ML estimates for real and hypothetical materials (not simulated directly)

According to ML-DFT (r2SCAN), tetragonal AgCu4In4 [I4/mmm] has a localized surface plasmon resonance quality factor −ε1/ε2 at 633 nm of 1.0.